{"compound": "Y8Zn3", "space_group": "R-3, rhombohedral", "method": "ML-DFT (r2SCAN)", "ρ·λ [×10⁻¹⁶ Ω m²]": 52}
{"compound": "YCl4", "space_group": "C2/m, monoclinic", "method": "ML-r2SCAN + SOC", "k-linear conduction-band spin-splitting coefficient [eV Å]": 0.000}
{"compound": "Ba8PdPt2Au", "space_group": "Cmmm", "method": "ML-DFT (r2SCAN)", "reflectivity at 633 nm [%]": 58}
{"compound": "Pd9Rh2Sb", "space_group": "P-31m, trigonal", "method": "ML-DFT (r2SCAN)", "ε2 at 0.75 eV excluding the intraband (Drude) term": 89}